Surrogate-model predictions

Crystal  Method  Remark  Ideal work of separation [J m⁻²]
Imm2 Cu2GeTe3(121) on P-62m Pd2Si(11-21)  estimated r2SCAN+rVV10  -  1.51
cubic CsPbF<sub>3</sub>(100) covered by hexagonal close-packed Os(0001)  estimated r2SCAN+rVV10  this method failed a lab check: work of separation  0.86
monoclinic Ag<sub>2</sub>SiS<sub>3</sub>(001) covered by hexagonal Mg(0001)  estimated r2SCAN+rVV10  this method failed a lab check: work of separation  0.71
hexagonal Zr<sub>5</sub>Al<sub>3</sub>C(0001) covered by rhombohedral Pt<sub>3</sub>Te<sub>4</sub>(0001)  estimated r2SCAN+rVV10  -  2.15
P6/mmm TaB2(0001) on P63/mcm Sc5Ge3(0001)  estimated r2SCAN+rVV10  -  3.83
tetragonal TiAl(001) covered by hcp Er(10-10)  estimated r2SCAN+rVV10  -  3.14
TaN(11-20) (P-62m) covered by D019 Ti<sub>3</sub>Al(10-10)  estimated r2SCAN+rVV10  -  4.59
orthorhombic SrCaGe(100) covered by tetragonal Ca<sub>4</sub>As<sub>2</sub>O(103)  estimated r2SCAN+rVV10  -  1.01
cubic LaPd<sub>3</sub>(110) covered by orthorhombic Zr<sub>3</sub>AlN(021)  estimated r2SCAN+rVV10  -  3.82
face-centered cubic Rh(110) covered by B2 LiTl(110)  estimated r2SCAN+rVV10  -  3.13
D8m V<sub>5</sub>Si<sub>3</sub>(101) covered by B2 NdZn(110)  estimated r2SCAN+rVV10  -  2.98
hexagonal WC(10-10) covered by rhombohedral LiPb(01-12)  estimated r2SCAN+rVV10  -  1.76